Estimated by a model fitted to DFT

* beta-Ga2O3, nearest-neighbour configuration of one C atom in place of a host Ga atom and a vacant Ga site: surrogate HSE06 binding energy (Fermi level at the host's own trapped hole's level) 0.39 eV
* zircon-type ZrSiO4, nearest-neighbour configuration of one Zr atom in an interstitial position and Te at a site normally held by O: ML-estimated HSE06 (remark: shallow levels aren't counted) +3/+2 level, VBM-referenced 3.5 eV